Approximate values from a learned model for known or invented materials

At the ML-r2SCAN+rVV10 level, the RbSiC₈(101) surface in Pm shows a surface energy γ of 1.02 J/m^2. According to ML-DFT-LDA, the ZrSc(310) surface in Pm3̄m has a surface energy γ of 1.63 J/m^2. At the ML-r²SCAN level, the (112) surface of Sr2FeSbO6 in P21/c shows a surface energy γ of 1.32 J/m^2. At the ML-r²SCAN level, the Ba₆RhPt₂Au(112̄0) surface in R3 shows a surface energy γ of 0.45 J/m^2. At the ML-r²SCAN level, the GdHfSbO₆(101̄1) surface in P312 shows a surface energy γ of 1.21 J/m^2. At the ML-r²SCAN level, the Be₃Te₂S(104̄) surface in P2₁ shows a surface energy γ of 0.40 J/m^2. According to ML-r2SCAN+rVV10, the MgGeP₂(211) surface in I4̄2d has a surface energy γ of 1.00 J/m^2. According to ML-r²SCAN, the (101) surface of LiAl2AsTe2 in I-4m2 has a surface energy γ of 0.54 J/m^2. At the ML-GGA-PBEsol level, the Pt₂Si(100) surface in I4/mmm shows a surface energy γ of 1.64 J/m^2. At the ML-r2SCAN+rVV10 level, the GdHBr₂(101̄) surface in P2₁/m shows a surface energy γ of 0.19 J/m^2. At the ML-r²SCAN level, the Zr₃Ta₃Bi₂(112̄0) surface in R32 shows a surface energy γ of 1.46 J/m^2. At the ML-r²SCAN level, the ordered Ba₀.₅Sr₀.₅Ni₂P₂(032) surface in Pccn shows a surface energy γ of 0.80 J/m^2.